Cs2RhC2 (P-3m1) was studied in ML-r²SCAN, where its predicted least direct gap with spin-orbit coupling equals 0.9 eV. K3 Nd2 O12 V3 (C2/c) was studied in ML-r²SCAN (remark: 4f levels left out), where its predicted least direct gap with spin-orbit coupling equals 3.7 eV. SrCa3Mg5Bi5P (P-3m1) was studied in ML-r²SCAN+rVV10, where its predicted least direct gap with spin-orbit coupling equals 0.5 eV. Within ML-HSE06, Br18 Co1 Pa2 Y7 (I23) is found to have a predicted least direct gap with spin-orbit coupling of 1.1 eV.